{"compound": "Cr(110) on LiCl(001) (rock salt structure)", "method": "ML-r²SCAN+rVV10 with HSE06 band edges", "n-type Schottky barrier [eV]": 2.98}
{"compound": "F-43m ZnTe(100) on Fm-3m Na2Te(110)", "method": "ML-r²SCAN+rVV10 with HSE06 band edges", "valence band lineup (ZnTe measured from Na₂Te) [eV]": 0.94}
{"compound": "ZnAg₄Sn₄Ge₂S₃", "space_group": "#35", "method": "ML-HSE", "estimated band gap [eV]": 0.00}
{"compound": "monolayer GaSe on TiN(110)", "method": "ML-r²SCAN+rVV10 with HSE06 band edges", "remark": "this method failed a lab check", "n-type Schottky barrier [eV]": 0.90}
{"compound": "CaO(100) [Fm-3m] on CdSe(10-10) [P6₃mc]", "method": "ML-r²SCAN+rVV10", "remark": "this method failed a lab check", "work of separation [J/m^2]": 0.51}
{"compound": "K3Ba3SrNpS8", "space_group": "C2/m", "method": "ML-r²SCAN+rVV10", "estimated band gap [eV]": 0.80}
{"compound": "AlAs₀.₅₆₂₅Sb₀.₄₃₇₅/Cd₀.₉₃₇₅Mg₀.₀₆₂₅S₀.₃₁₂₅Se₀.₆₈₇₅ heterostructure on GaAs(001)", "method": "ML-HSE06 with spin–orbit coupling", "remark": "this method failed a lab check", "valence band lineup (AlAs₀.₅₆₂₅Sb₀.₄₃₇₅ measured from Cd₀.₉₃₇₅Mg₀.₀₆₂₅S₀.₃₁₂₅Se₀.₆₈₇₅) [eV]": 1.15}
{"compound": "Y₂PdGaS₆", "space_group": "#14", "method": "ML-r²SCAN+U", "bulk modulus [GPa]": 81}